README: all listed values are machine-learned estimates of what the stated method would give and should not be cited as calculations or measurements. Some random noise has been added.

Estimated interstitial-to-cluster binding energy for the complex formed when an interstitial H atom joins a vacancy with one Al on neighbouring lattice sites in germanium (remark: all defects neutral) (surrogate HSE06): 1.6 eV.
We consider a cluster of three Mg substituted next to a vacancy in silicon after capturing Fe at an interstitial site (remark: all defects neutral), for which the surrogate HSE06 binding energy of the added interstitial is 2.72 eV.
Estimated neutral-pair binding energy (positive when the pair is more stable than its separate neutral parts) for Al on the Si sublattice with an extra N atom between lattice sites as its nearest neighbour in silicon (surrogate HSE06): 1.5 eV.
The neutral-pair binding energy obtained with surrogate HSE06 for an interstitial vanadium atom as a nearest neighbour of the Pd interstitial in Ge is 0.83 eV.
Density functional theory with surrogate HSE06 puts the pairwise binding energy for the W-on-Ge substitution directly beside one Co atom in an interstitial position in germanium (remark: all defects neutral) at 1.60 eV.
Note that the surrogate r2SCAN+rVV10 relaxed work of separation for VB(101) (CrB structure) covered first with 8.9e14 C atoms per square centimetre and then with Cu(111) (remark: this method has passed no lab check, and failed one on pairs that react) is 2.6 J/m².
In surrogate r2SCAN, the segregation energy (final minus initial energy as the dopant leaves the semiconductor interior for the best interface site) associated with substitutional P on the Si site placed at the ZrSi (FeB type)-on-Si(110) interface (remark: an idealized interface) is -0.5 eV.
For a system consisting of Ca substituting for Cd and one F atom in place of a host Te atom in adjacent positions in the zinc-blende CdTe lattice, the surrogate HSE06 neutral-state binding energy is about 1.1 eV.
The surrogate r2SCAN prediction for the interfacial dopant segregation energy of one Cr atom in an interstitial position located at the Si(111)/K boundary (remark: an idealized interface) is -0.6 eV.
The surrogate r2SCAN data give the segregation energy (final minus initial energy as the dopant leaves the semiconductor interior for the best interface site) for Sn substituting for Si at the plane of contact between amorphous Al2O3 and Si(001) (remark: an idealized interface; a learned potential made the glass) as about 0.4 eV.
If surrogate r2SCAN is used for Zn(0001) on V-ended V3Si(111) (A15 structure) with an amount of O equivalent to 0.43 ML trapped beneath the film (remark: not checked against measurements), the resulting work of separation after relaxation is about 0.7 J/m2.
In this work, the pair binding energy (energy of the isolated neutral defects minus that of the neutral pair) for MgO with a single vanadium atom replacing Mg sitting right next to a single C atom replacing O at the surrogate HSE06 level is 6.8 eV.
